# A fitted model's guesses

[ML-r2SCAN+rVV10] CdSnPAs in I212121 (remark: without LO-TO splitting): top zone-centre optical mode = 320 cm⁻¹
[ML-r²SCAN] AuCs₄Sn₃ in I4̄, No. 82 (remark: without LO-TO splitting): top zone-centre optical mode = 183 cm⁻¹
[ML-r2SCAN+U] C₆FeO₁₈Sr₃Zn₂ in P1̄, No. 2 (remark: without LO-TO splitting): top zone-centre optical mode = 1517 cm⁻¹
[ML-r²SCAN] VFeRuAl in F-43m (remark: without LO-TO splitting): top zone-centre optical mode = 351 cm⁻¹
[ML-r²SCAN] Am₂BaBi₂Nb₂O₁₈Ra₄ in P1̄, No. 2 (remark: without LO-TO splitting): top zone-centre optical mode = 761 cm⁻¹
[ML-HSE06] BaCdN₃Ta in Cc, No. 9 (remark: without LO-TO splitting): top zone-centre optical mode = 913 cm⁻¹
[ML-r2SCAN+U] Ba₂Fe₂GaO₇Y in Ima2, No. 46 (remark: without LO-TO splitting): top zone-centre optical mode = 709 cm⁻¹
[ML-r2SCAN+rVV10] Cs₂Gd₆N₂Te₇ in C2/m, No. 12 (remark: without LO-TO splitting): top zone-centre optical mode = 549 cm⁻¹